Approximate values from a learned model for possibly hypothetical materials.

With ML-r2SCAN, we obtain for Sn3Ru on amorphous HfO2 (remark: a learned potential made the glass) a W_sep (unrelaxed) of 0.37 J m⁻². With ML-r2SCAN, we obtain for a-Al2O3 covered by crystalline Hf3AlN4 (remark: a learned potential made the glass) a W_sep (unrelaxed) of 1.60 J m⁻². Calculations on a-Al2O3 covered by crystalline La3NiC4 with ML-r2SCAN (remark: a learned potential made the glass) yield a W_sep (unrelaxed) of 2.47 J m⁻². With ML-r2SCAN, we obtain for a-HfSiO4 covered by crystalline NbN (remark: a learned potential made the glass) a W_sep (unrelaxed) of 1.34 J m⁻². With ML-r2SCAN, we obtain for largely disordered Co3Lu on amorphous ZrO2 with 7 O/nm² between them (remark: a learned potential made the glass) a W_sep (unrelaxed) of 3.95 J m⁻². With ML-r2SCAN, we obtain for a-ZrO2 covered by Tl3Hf (remark: a learned potential made the glass) a W_sep (unrelaxed) of 1.32 J m⁻². With ML-r2SCAN, we obtain for a-Al2O3 covered by HfMn (remark: a learned potential made the glass) a W_sep (unrelaxed) of 3.33 J m⁻². Calculations on a-Al2O3 covered by largely disordered Zr3Zn with ML-r2SCAN (remark: a learned potential made the glass) yield a W_sep (unrelaxed) of 3.62 J m⁻². With ML-r2SCAN, we obtain for a-HfO2 covered by crystalline Ta3NbN4 (remark: a learned potential made the glass) a W_sep (unrelaxed) of 1.40 J m⁻². Calculations on crystalline Au3Hf on amorphous Al2O3 with 2 O/nm² between them with ML-r2SCAN (remark: a learned potential made the glass) yield a W_sep (unrelaxed) of 2.75 J m⁻². With ML-r2SCAN, we obtain for a-Al2O3 covered by crystalline NbAlC2, with 4.5 interfacial O atoms per nm² (remark: a learned potential made the glass) a W_sep (unrelaxed) of 2.63 J m⁻². With ML-r2SCAN, we obtain for a-Al2O3 covered by Ba3Ni (remark: a learned potential made the glass) a W_sep (unrelaxed) of 2.21 J m⁻². Calculations on a-HfO2 covered by W3La, with 2 interfacial O atoms per nm² with ML-r2SCAN (remark: a learned potential made the glass) yield a W_sep (unrelaxed) of 2.97 J m⁻². With ML-r2SCAN, we obtain for a-Al2O3 covered by ReNb (remark: a learned potential made the glass) a W_sep (unrelaxed) of 2.70 J m⁻². With ML-r2SCAN, we obtain for a-SiO2 covered by largely disordered Os3Ca (remark: a learned potential made the glass) a W_sep (unrelaxed) of 2.73 J m⁻². With ML-r2SCAN, we obtain for a-ZrO2 covered by crystalline MoNi (remark: a learned potential made the glass) a W_sep (unrelaxed) of 2.78 J m⁻². With ML-r2SCAN, we obtain for a-Al2O3 covered by crystalline ReZr, with 4.5 interfacial O atoms per nm² (remark: a learned potential made the glass) a W_sep (unrelaxed) of 3.18 J m⁻². With ML-r2SCAN, we obtain for a-HfSiO4 covered by largely disordered AlY (remark: a learned potential made the glass) a W_sep (unrelaxed) of 2.75 J m⁻². Calculations on a-ZrO2 covered by IrCd with ML-r2SCAN (remark: a learned potential made the glass) yield a W_sep (unrelaxed) of 0.81 J m⁻². Calculations on a-Al2O3 covered by crystalline AlWC2, with 4.5 interfacial O atoms per nm² with ML-r2SCAN (remark: a learned potential made the glass) yield a W_sep (unrelaxed) of 2.50 J m⁻². With ML-r2SCAN, we obtain for a-HfO2 covered by largely disordered HfPt (remark: a learned potential made the glass) a W_sep (unrelaxed) of 4.10 J m⁻². Calculations on a-SiO2 covered by LaZn with ML-r2SCAN (remark: a learned potential made the glass) yield a W_sep (unrelaxed) of 2.31 J m⁻². Calculations on a-Al2O3 covered by Ta3Mg, with 4.5 interfacial O atoms per nm² with ML-r2SCAN (remark: a learned potential made the glass) yield a W_sep (unrelaxed) of 2.53 J m⁻². Calculations on a-HfSiO4 covered by Pt3Ca with ML-r2SCAN (remark: a learned potential made the glass) yield a W_sep (unrelaxed) of 1.52 J m⁻².